Surrogate-model predictions

wurtzite AlN in P63mc, nearest-neighbour pair of As substituting for N and W at a site normally held by Al | surrogate HSE06 (remark: shallow levels aren't counted) | 0/-1 thermodynamic level below the CBM: 0.86 eV